Estimated by a model fitted to DFT

* orthorhombic CaPtO3(001) with a cubic V(110) overlayer: estimated r2SCAN+rVV10 (remark: this method failed a lab check: work of separation) work of separation 5 J/m²
* Pbam Y4C5(100) on Pnma PtGe(001): estimated r2SCAN+rVV10 work of separation 2.3 J/m²
* rhombohedral KPrO2(10-14) with a cubic ZnTe(110) overlayer: estimated r2SCAN+rVV10 work of separation 0.4 J/m²
* P63/mcm Zr5Si3(10-10) on Pm-3m TiIr3(100): estimated r2SCAN+rVV10 work of separation 5.9 J/m²
* cubic HoS(100) with an orthorhombic FeAl3Si2(001) overlayer: estimated r2SCAN+rVV10 work of separation 1.6 J/m²
* cubic BAs(110) with a hexagonal TaGe2(10-10) overlayer: estimated r2SCAN+rVV10 (remark: this method failed a lab check: work of separation) work of separation 2.5 J/m²
* tetragonal PrOCl(001) with a tetragonal LaCuOSe(102) overlayer: estimated r2SCAN+rVV10 work of separation 0.6 J/m²
* Pb(001) on NbC(110) (rock salt structure): estimated r2SCAN+rVV10 (remark: this method has passed no lab check, and failed one on pairs that react) work of separation 1.9 J/m²
* Pm-3m CoGa(111) on Fm-3m Co2MnGa(111): estimated r2SCAN+rVV10 work of separation 5.7 J/m²
* monoclinic NdS2(010) with a tetragonal Sr2TiO4(001) overlayer: estimated r2SCAN+rVV10 work of separation 0.9 J/m²
* P42/mnm TaO2(110) on I4/mcm Nb5Si3(110): estimated r2SCAN+rVV10 work of separation 2.4 J/m²
* hexagonal Na3Sb(0001) with a cubic LaTe(100) overlayer: estimated r2SCAN+rVV10 (remark: this method failed a lab check: work of separation) work of separation 0.4 J/m²
* La(001)/VC(110) (rock salt structure): estimated r2SCAN+rVV10 (remark: this method has passed no lab check, and failed one on pairs that react) work of separation 3.6 J/m²
* cubic GaAs(110) with a monoclinic Pt5Se4(001) overlayer: estimated r2SCAN+rVV10 (remark: this method failed a lab check: work of separation) work of separation 0.7 J/m²
* cubic BN(111)B with a rhombohedral ZnTiO3(0001) overlayer: estimated r2SCAN+rVV10 work of separation 2.7 J/m²
* orthorhombic PtGe2(110) with a cubic HfIr3(100) overlayer: estimated r2SCAN+rVV10 work of separation 4 J/m²
* rhombohedral AgScO2(0001) with an orthorhombic GdScO3(110) overlayer: estimated r2SCAN+rVV10 work of separation 1.7 J/m²
* Pm-3n V3Ge(100) on R-3m PtCoO2(0001): estimated r2SCAN+rVV10 work of separation 6.1 J/m²
* monoclinic ZrTe3(001) with a cubic ScSe(100) overlayer: estimated r2SCAN+rVV10 work of separation 1.1 J/m²
* R3c BiAlO3(11-20) on F-43m ScAuSn(110): estimated r2SCAN+rVV10 work of separation 2.2 J/m²
* hexagonal Nb3Te4(10-10) with an orthorhombic ZrGe2(010) overlayer: estimated r2SCAN+rVV10 work of separation 1.9 J/m²
* P6/mmm YSi2(10-10) on I4/mmm Mn2Au(103): estimated r2SCAN+rVV10 work of separation 2.3 J/m²
* cubic PdGa(111) with a cubic Al(111) overlayer: estimated r2SCAN+rVV10 work of separation 2.8 J/m²
* cubic Yb(100) with a cubic LuIr2(111) overlayer: estimated r2SCAN+rVV10 work of separation 3.1 J/m²